Surrogate-model predictions

According to estimated HSE06, Cu migration by the interstitial mechanism in Sc2O3 (Ia-3) (bixbyite, charge +1) has a migration barrier of 0.7 eV.